Source of all values: a machine-learned model estimating the named method's output, not calculations or measurements. Some random noise has been added.

Applied to wurtzite-type GaN(10-10) coated with Nb(110), with a sheet density of 1.2e15 O atoms per cm² at the boundary (remark: not checked against measurements), surrogate r2SCAN gives the relaxed work of separation (impurity left on the energetically preferred surface) as 1.1 J/m².
Next is an overlayer of TiN(001) on Si-ended A15-type V3Si(111) with an amount of N equivalent to 0.42 ML at the buried interface (remark: this method has passed no lab check, and failed one on pairs that react), where surrogate r2SCAN+rVV10 puts the work of separation (relaxed, with the impurity staying on whichever surface gives the lower energy) at 0.8 J/m2.
Estimated relaxed adhesion energy (work per area to split the interface, minimized over which surface keeps the impurity) for CuPd(110) on MgF2(101) (rutile structure) with Mn at a coverage of 0.69 ML trapped beneath the film (remark: not checked against measurements) (surrogate r2SCAN): 0.9 J/m².
For a layer of Ce(001) on a substrate of anti-CdI2-type Ta2C(01-11) with a sheet density of 7.7e14 C atoms per cm² sandwiched between them (remark: this method has passed no lab check, and failed one on pairs that react), surrogate r2SCAN+rVV10 gives the work of separation as 3.28 J/m2.
For reference, the surrogate r2SCAN+rVV10 interfacial work of separation (both surfaces relaxed, impurity retained by the one that binds it more strongly) for the Ce(001)/Zr-ended aluminium diboride-type ZrB2(0001) boundary decorated with an amount of N equivalent to 0.50 ML (remark: this method has passed no lab check, and failed one on pairs that react) is about 3.2 J/m2.
What does surrogate r2SCAN+rVV10 give for the relaxed separation work (lower of the values for leaving the impurity on the film or on the substrate) of Ta(110) deposited over 10.4 atoms of S per square nanometre on rhombohedral trifluoride-type AlF3(01-12) (remark: this method failed a lab check: a work of adhesion's change between two substrates)? 0.4 J/m2.
Surrogate r2SCAN predicts the relaxed separation work for MoO2(-101) (tugarinovite structure) coated with CuAu(101), with Al impurities at 8.3e14 cm⁻² at the boundary (remark: not checked against measurements) to be 1.7 J/m².
Within the surrogate r2SCAN+rVV10 approximation, the impurity-modified work of separation for an overlayer of Bi(0001) on Pd2Si(10-11) (Fe2P structure) with 7.0 Zr atoms per square nanometre at the buried interface (remark: this method has passed no lab check, and failed one on pairs that react) takes the value about 2.13 J/m2.
Turning to a film of Zr(0001) on Hf-ended aluminium diboride-type HfB2(0001) with 10.1 N atoms per square nanometre at the interface (remark: this method has passed no lab check, and failed one on pairs that react), the surrogate r2SCAN+rVV10 interfacial work of separation (both surfaces relaxed, impurity retained by the one that binds it more strongly) amounts to about 4.36 J/m2.
The surrogate r2SCAN number for the work of separation (relaxed separated slabs minus the joined interface, per unit area, with the impurity on its preferred side) of the Co(0001)-on-baddeleyite-type HfO2(111) interface carrying Cl at a dose of 1.4e15 cm^-2 (remark: not checked against measurements) is 0.6 J/m2.
For an overlayer of Ta(110) on wurtzite-type BeO(11-20) with 5.7 atoms of H per square nanometre at the buried interface (remark: not checked against measurements), the surrogate r2SCAN relaxed film-substrate work of separation is about 0.6 J/m².
The separation energy per unit area (after relaxation, impurity kept on the side that minimizes the energy) for Cr(110) bonded to Pb-ended PbTiO3(100) (tetragonal perovskite structure) with 13.3 H atoms per square nanometre in between (remark: this method failed a lab check: a work of adhesion's change between two substrates), according to surrogate r2SCAN+rVV10, is about 0.8 J/m².
At the surrogate r2SCAN+rVV10 level, the relaxed separation work for Hf-ended orthorhombic perovskite-type SrHfO3(101) coated with Sn(100), with H at an areal density of 9.0 nm^-2 at the boundary (remark: this method failed a lab check: a work of adhesion's change between two substrates) is 0.4 J/m².
We report the surrogate r2SCAN+rVV10 relaxed separation energy per unit area for monoclinic tungsten trioxide-type WO3(010) covered first with 1.4e15 Cl atoms per square centimetre and then with Pt(111) (remark: this method failed a lab check: a work of adhesion's change between two substrates) as 0.4 J/m².
The surrogate r2SCAN+rVV10 functional places the relaxed separation energy per unit area for a layer of Pt(111) on a substrate of ZrO2(001) (tetragonal zirconia structure) with a sheet density of 7.7e14 Si atoms per cm² sandwiched between them (remark: this method failed a lab check: a work of adhesion's change between two substrates) at 1.4 J/m2.
For a film of Mo(110) on CrB-type NbB(111) with an amount of S equivalent to 2/3 ML at the interface (remark: this method has passed no lab check, and failed one on pairs that react), we find the surrogate r2SCAN+rVV10 relaxed work of separation to be about 2.0 J/m².
In this work, the relaxed separation work for TiN(001) on Ti-ended 312 MAX-type Ti3SiC2(0001) with an amount of C equivalent to 0.32 ML where the two meet (remark: this method has passed no lab check, and failed one on pairs that react) at the surrogate r2SCAN+rVV10 level is 1.84 J/m².
Surrogate r2SCAN+rVV10 predicts the work of separation for Pt(111) bonded to B-ended aluminium diboride-type TiB2(0001) with 3.6 atoms of Cl per square nanometre in between (remark: this method has passed no lab check, and failed one on pairs that react) to be about 1.5 J/m².
